Machine-learning estimates, not calculations

With estimated r2SCAN+rVV10, we obtain for SrV2O6 (001) (Pnma) on an AlSb (110) (F-43m) substrate a work of separation of 0.56 J/m².

Calculations on Mg (10-10) (P6_3/mmc) on a Si (111) (Fd-3m) substrate with estimated r2SCAN+rVV10 (remark: this method failed a lab check: work of separation) yield a work of separation of 2.01 J/m².